Rough figures, taken from calculations and perturbed at random.

For diffusion of the Al_Ti-Vac_Ti complex in titanium (P6_3/mmc, hcp), the top of the highest hop in which the guest moves expected from approximate r2SCAN meta-GGA is 0.99 eV.
In approximate LDA (VASP, on a learned potential's structure, mesh ang: 32), the segregation energy per defect associated with the Ir Σ3(111) GB with interstitial N at site 2 is about -1.36 eV.
The predicted partition energy (inside In0.5Al0.5P less inside In0.5Ga0.5P) for the In0.5Al0.5P/In0.5Ga0.5P(001) heterojunction with an interfacial Sb_P defect (1.55×10¹⁴ cm⁻²), using approximate r2SCAN meta-GGA, is 0.2 eV.
The approximate HSE06 hybrid DFT binding energy (positive if they attract) (between neutral defects) for the complex formed by Zn substituting for Ga and S substituting for As in gallium monoarsenide is about 1.9 eV.
For Cmc21 Si2N2O(110) on Pmc21 InGaN2(010) [wurtzite (10-10)], the conduction offset (film less substrate) at the approximate r²SCAN+rVV10 with HSE06 band edges level of theory is about 3.9 eV.
